Within ML-r2SCAN+rVV10 with HSE06 band edges, a P atom occupying a Te lattice site in GaTe in C2/m, No. 12 (in the growth that favours it most) (remark: further charges may be stable) is found to have a midgap formation energy of 0.39 eV.
Within an ML model of the study of a defect (r2SCAN, against HSE06's band edges), a F atom occupying a S lattice site in InMgAgS$_{3}$ in P2$_{1}$3, No. 198 (remark: further charges may be stable) is found to have a defect formation energy at mid-gap under the most favorable growth conditions of 1.33 eV.
Interstitial O in Sn$_{2}$TiO$_{6}$ in P4$_{2}$/mnm, No. 136 (in the growth that favours it most) was studied in ML-r2SCAN with HSE06 band edges (remark: further charges may be stable), where its midgap formation energy equals 3.50 eV.
Within ML-r2SCAN with HSE06 band edges, a vacant Ti site in TiHf$_{2}$N$_{4}$ in R-3m, No. 166 (in the growth that favours it most) (remark: further charges may be stable) is found to have a midgap formation energy of 4.93 eV.
Interstitial O in TaCsB$_{2}$O$_{6}$ in Pmn2$_{1}$, No. 31 (in the growth that favours it most) was studied in ML-r2SCAN with HSE06 band edges (remark: further charges may be stable), where its midgap formation energy equals 1.69 eV.
Within an ML model of the study of a defect (r2SCAN+rVV10, against HSE06's band edges), Ga on Mg's site in Mg3Se2S in Cc (remark: further charges may be stable) is found to have a defect formation energy at mid-gap under the most favorable growth conditions of -0.03 eV.
Within ML-r2SCAN with HSE06 band edges, F on O's site in In2Si2O7 in C2/m (in the growth that favours it most) (remark: further charges may be stable) is found to have a midgap formation energy of -0.43 eV.
Within an ML model of the study of a defect (r2SCAN, against HSE06's band edges), Co on Ga's site in Ag2Ga2Se3S in C2 (remark: further charges may be stable) is found to have a defect formation energy at mid-gap under the most favorable growth conditions of 0.42 eV.
Within an ML model of the study of a defect (r2SCAN, against HSE06's band edges), a H interstitial in antifluorite Be$_{2}$C (remark: further charges may be stable) is found to have a defect formation energy at mid-gap under the most favorable growth conditions of 3.20 eV.
A Zn interstitial in ordered Sb$_{2}$Se$_{0.75}$S$_{2.25}$ in P-1, No. 2 was studied in an ML model of the study of a defect (r2SCAN+rVV10, against HSE06's band edges) (remark: further charges may be stable), where its defect formation energy at mid-gap under the most favorable growth conditions equals 1.08 eV.
As on S's site in SbAsS3 in P-1 (in the growth that favours it most) was studied in ML-r2SCAN+rVV10 with HSE06 band edges (remark: further charges may be stable), where its midgap formation energy equals 0.93 eV.
Within ML-r2SCAN+rVV10 with HSE06 band edges, a vacant Te site in GeSb$_{2}$Te$_{4}$ in R3m, No. 160 (in the growth that favours it most) (remark: further charges may be stable) is found to have a midgap formation energy of 1.36 eV.
Within an ML model of the study of a defect (r2SCAN+rVV10, against HSE06's band edges), a F interstitial in In$_{6}$Rb$_{2}$As$_{4}$Se in Fmm2, No. 42 (remark: further charges may be stable) is found to have a defect formation energy at mid-gap under the most favorable growth conditions of 0.74 eV.
Within an ML model of the study of a defect (r2SCAN, against HSE06's band edges), a N atom occupying a S lattice site in CdAg$_{2}$GeS$_{4}$ in Pna2$_{1}$, No. 33 (remark: further charges may be stable) is found to have a defect formation energy at mid-gap under the most favorable growth conditions of 3.03 eV.
Within ML-r2SCAN with HSE06 band edges, a Cl atom occupying a Te lattice site in CaB$_{4}$Te$_{7}$ in Pmn2$_{1}$, No. 31 (in the growth that favours it most) (remark: further charges may be stable) is found to have a midgap formation energy of 1.78 eV.
Within ML-r2SCAN with HSE06 band edges, a C atom occupying an O lattice site in Y$_{3}$O$_{4}$HSe in R-3m, No. 166 (in the growth that favours it most) (remark: further charges may be stable) is found to have a midgap formation energy of 5.13 eV.
Nb on Zr's site in Sr4Zr3TiO12 in P-1 (in the growth that favours it most) was studied in ML-r2SCAN with HSE06 band edges (remark: further charges may be stable), where its midgap formation energy equals -1.17 eV.
Within ML-r2SCAN with HSE06 band edges, a Sb-on-As antisite defect in ordered Li$_{3}$Sb$_{0.5}$As$_{0.5}$ in I4$_{1}$/amd, No. 141 (in the growth that favours it most) (remark: further charges may be stable) is found to have a midgap formation energy of -0.05 eV.
A Zn atom occupying an In lattice site in In$_{4}$RaSi$_{5}$O$_{17}$ in P2$_{1}$/m, No. 11 (in the growth that favours it most) was studied in ML-r2SCAN with HSE06 band edges (remark: further charges may be stable), where its midgap formation energy equals 0.81 eV.
Within ML-r2SCAN+rVV10 with HSE06 band edges, a F atom occupying a Te lattice site in ordered AgInTe$_{1.5}$S$_{0.5}$ in C2, No. 5 (in the growth that favours it most) (remark: further charges may be stable) is found to have a midgap formation energy of 1.41 eV.
A H interstitial in GaSc$_{3}$O$_{6}$ in R-3, No. 148 (in the growth that favours it most) was studied in ML-r2SCAN with HSE06 band edges (remark: further charges may be stable), where its midgap formation energy equals 1.35 eV.
Cu vacancy in SrCuCrS3 in Cmcm (in the growth that favours it most) was studied in ML-r2SCAN with HSE06 band edges (remark: further charges may be stable), where its midgap formation energy equals 0.09 eV.
Li on Sr's site in SrSe2F10 in C2/c (in the growth that favours it most) was studied in ML-r2SCAN+rVV10 with HSE06 band edges (remark: further charges may be stable), where its midgap formation energy equals 0.12 eV.
Within ML-r2SCAN with HSE06 band edges, a N atom occupying an O lattice site in W$_{2}$Pr$_{2}$O$_{9}$ in Pbcn, No. 60 (in the growth that favours it most) (remark: further charges may be stable) is found to have a midgap formation energy of 2.14 eV.